However they are worded, all statements below give machine-learned estimates of the named method's results, not calculations or measurements. Some random noise has been added.

For reference, the surrogate HSE06 association energy (isolated defects minus complex) for neutral defects for Cl on Si's site next to Cr on Si's site in diamond cubic Si (Fd-3m) is about 2.2 eV.
Question: For the Zr (0001)/TiSi (110) (FeB structure) stack with a sheet density of 4.7e14 zirconium atoms per cm² between the layers (remark: not checked against measurements), what is the work of separation after relaxation in surrogate r²SCAN? Answer: 3.4 J/m^2.
Next is a film of Na (110) on SnO (001) (litharge structure) with aluminum at 7.8 atoms per nm² at the interface (remark: not checked against measurements), where surrogate r²SCAN puts the relaxed film-substrate work of separation at 0.2 J/m^2.
The segregation energy per atom (most stable interface position minus a position inside the semiconductor) for hafnium at an interstitial site at the HfGe$_2$/Si (001) interface (remark: an idealized interface), according to surrogate r²SCAN, is -2.11 eV.
Within surrogate r²SCAN, the segregation energy (best interface site versus semiconductor bulk, negative values favour pile-up) for the boron-on-Si substitution at the buried interface of Pt$_3$Pb-covered Si (001) (remark: an idealized interface) comes to about -0.5 eV.
Evaluating the bulk-to-interface transfer energy (dopant energy at the best interface site minus that in the semiconductor) for interstitial fluorine at the interface between Mo$_3$Ga and Si (001) (remark: an idealized interface) with surrogate r²SCAN gives -1.42 eV.
Within surrogate HSE06, the pairing energy (energy released on pairing) for neutral pair from neutral constituents for a complex of a substitutional zirconium atom and zirconium at an interstitial site (Zr_Ge–Zr_i) in diamond-cubic Ge comes to 1.67 eV.
In surrogate HSE06, the complex binding energy (energy released on pairing) for neutral pair from neutral constituents associated with a complex of Hf-site Nb and interstitial N in o-hafnia (Pca21, no. 29) is about 4.4 eV.
Using surrogate HSE06, we find that the E<sub>b</sub> for neutral pair from neutral constituents (positive = bound) for a defect pair of the Co interstitial and Mo-site Y in 2H-moly disulfide is 1.38 eV.
The surrogate HSE06 data give the E$_{bind}$ (> 0 is attractive) for neutral pair from neutral constituents for the arsenic–barium complex (As$_\text{O}$–Ba$_\text{Si}$) in hafnon (hafnium orthosilicate) as about 3.5 eV.
The surrogate HSE06 value of the binding energy (positive if they attract) (between neutral defects) for a defect pair of a Li interstitial defect and a Ta interstitial defect in anatase (TiO₂) is 0.1 eV.
Result for interstitial N neighboring substitutional Br (N_i–Br_Ge) in diamond-cubic Ge (Fd-3m), surrogate HSE06 level, binding energy (positive if they attract) (between neutral defects): 2.2 eV.
The surrogate HSE06 functional places the E_bind for neutral defects (> 0 is attractive) for a Sn–Ta defect pair (Sn_Si–Taᵢ) in silicon-I at about 0.35 eV.
The surrogate HSE06 value of the binding energy (positive if they attract) (between neutral defects) for interstitial Na next to interstitial Pd in wurtzite GaN (P63mc) is 1.99 eV.
